Output of a DFT surrogate for materials that may not exist (not simulated directly).

When tetragonal SrBi$_2$Se$_4$ (P4/mbm) is calculated with ML-r²SCAN, the clamped-ion dielectric permittivity ε(∞) is 13.